SnV2TeO8 (P21)
functional: ML-r²SCAN+U
effective mass (holes): 5.7 m_0

CsCaRhI6 (Imma)
functional: ML-DFT-r2SCAN
effective mass (holes): 1.84 m_0

Ni(HSO4)2·H2O (P21/c)
functional: ML-r²SCAN+rVV10
effective mass (holes): 8.1 m_0

Sr6GeO8 (Fm-3m)
functional: ML-DFT-r2SCAN
effective mass (holes): 1.80 m_0

CsICl2 (R-3m)
functional: ML-r²SCAN+rVV10
effective mass (holes): 2.47 m_0

RhSbF6 (Fm-3m)
functional: ML-DFT-r2SCAN
effective mass (holes): 4.5 m_0

C10H7As3O (P2/m)
functional: ML-r²SCAN+rVV10
effective mass (holes): 3.13 m_0

Na4PtGeO6 (C2)
functional: ML-DFT-r2SCAN
effective mass (holes): 4.3 m_0